1. Na3ZrSbSi3O12 (Cc), (11-1) surface: ML-r2SCAN+rVV10 surface energy σ 1.38 J/m^2
2. Zr5Cu3 (I4/mcm): ML-PBEsol + SOC room-temperature resistivity 161 micro-ohm cm